Output of a DFT surrogate for known or invented materials (not simulated directly):

AgGa2PtSr (space group P4/nmm, #129)
functional: ML-r2SCAN meta-GGA
formation enthalpy: -0.65 eV per atom